Surrogate-model predictions

compound & theory & remark & interfacial work of separation [J m⁻²] \\
\hline
Imma Zn2SnO4(100) [spinel (110)] on Pn-3m Cu2O(110) & ML-r2SCAN+rVV10 & - & 1.8 \\
magnesium(0001) (P63/mmc)/potassium hydride (100) (Fm-3m) junction & ML-r2SCAN+rVV10 & this method failed a lab check: work of separation & 0.4 \\
indium phosphide (100) (F-43m)/germanium telluride (11-20) (R3m) junction & ML-r2SCAN+rVV10 & - & 0.8 \\
Ir2Si(001) (Pnma)/zirconium silicon sulfide (001) (P4/nmm) junction & ML-r2SCAN+rVV10 & - & 1.3 \\
iron(110) (Im-3m)/strontium pyroniobate (010) (Cmc21) junction & ML-r2SCAN+rVV10 & this method failed a lab check: work of separation & 1.1 \\
R-3m RbLaO2(0001) on Pnnm Bi2O2S(110) & ML-r2SCAN+rVV10 & - & 0.6 \\
Ta2Ni(211) (I4/mcm)/vanadium aluminum carbide (0001) (P63/mmc) junction & ML-r2SCAN+rVV10 & - & 5.4 \\
nickel arsenide (10-11) (P63/mmc)/PtAl(111) (P213) junction & ML-r2SCAN+rVV10 & - & 2.8 \\
antimony(0001) coating on O-terminated delafossite-structured PdCoO2(0001) & ML-r2SCAN+rVV10 & this method has passed no lab check, and failed one on pairs that react & 1.5 \\
titanium(10-11) (P63/mmc)/yttrium tetraboride (100) (P4/mbm) junction & ML-r2SCAN+rVV10 & - & 3.5 \\
niobium diselenide (0001) (P63/mmc)/molybdenum dioxide (001) (P42/mnm) junction & ML-r2SCAN+rVV10 & - & 1.1 \\
nickel arsenide (10-10) (P63/mmc)/Ti5Te4(100) (I4/m) junction & ML-r2SCAN+rVV10 & - & 1.2 \\
hafnium carbide (100) (Fm-3m)/iridium oxide (100) (P42/mnm) junction & ML-r2SCAN+rVV10 & - & 2.6 \\
Pm-3m LaPd3(100) on Pnnm PtGe2(010) & ML-r2SCAN+rVV10 & - & 3 \\
Ti4O5(101) (I4/m)/CuAu(001) (P4/mmm) junction & ML-r2SCAN+rVV10 & - & 3.1 \\
rhodium(001) coating on zircon-structured yttrium orthovanadate (110) & ML-r2SCAN+rVV10 & this method failed a lab check: a work of adhesion's change between two substrates & 1.3 \\